Machine-learning estimates, not calculations

C on the O site paired with K substituting for Si in α-quartz SiO2 [P3221] was studied in ML-predicted HSE06, where its reaction energy gain for C_O(0) + K_Si(-2) → C_O–K_Si(-2) equals 2.97 eV.
One Te atom in place of a host N atom and the C interstitial on neighbouring sites in β-Si3N4 was studied in ML-HSE06, where its E_B (neutral) equals 2.95 eV.
Within ML-estimated HSE06, S on C's site next to interstitial K in zinc-blende SiC is found to have a binding energy at E_F = the valence band's top of -1.01 eV.
A complex of In on the Ge site and Si substituting for Ge in alpha-quartz GeO2 was studied in ML-predicted HSE06, where its binding energy (positive if they attract) (between neutral defects) equals 0.31 eV.
A pair made of N in an interstitial position and vanadium in an interstitial position in alpha-Al2O3 [R-3c, #167] was studied in ML-HSE06, where its Eb (> 0 is attractive) for N_i• + vanadium_i••• -> (N_i-vanadium_i)•••• equals -0.55 eV.
Within ML-estimated HSE06, a complex of Cu at an interstitial site and Ti occupying one Hf site at nearest-neighbour separation in monoclinic HfO2 is found to have a binding energy at E_F = mid-gap of 0.41 eV.
The nearest-neighbour pair of one As atom in place of a host In atom and the Nb-on-In substitution in cubic InP [F-43m] was studied in ML-HSE06, where its binding energy evaluated at the conduction band's bottom equals 0.32 eV.
Sc on Zr's site next to a vacancy of Zr in monoclinic ZrO2 was studied in surrogate HSE06, where its association energy for Sc_Zr(-1) + v_Zr(-4) → Sc_Zr–v_Zr(-5) equals -0.57 eV.
Within ML-estimated HSE06, Ca on Hf's site next to W on Zr's site in HfZrO4 [Pc] (an ordered alloy) is found to have a reaction energy gain for Ca_Hf(-2) + W_Zr(-2) → Ca_Hf–W_Zr(-4) of -0.37 eV.
The first-neighbour pair formed by an extra Li atom between lattice sites and S at a site normally held by N in wurtzite GaN [P63mc] was studied in estimated HSE06, where its charge-neutral pair binding energy equals -0.42 eV.
One Fe atom in an interstitial position immediately neighbouring one Ag atom in place of a host Si atom in silicon was studied in ML-predicted HSE06, where its equilibrium binding energy at the conduction band's bottom equals 1.12 eV.
The K_C-C_i complex in C [Fd-3m] was studied in ML-estimated HSE06, where its charge-conserving binding energy for K_C(+1) + C_i(+1) → K_C–C_i(+2) equals 5.37 eV.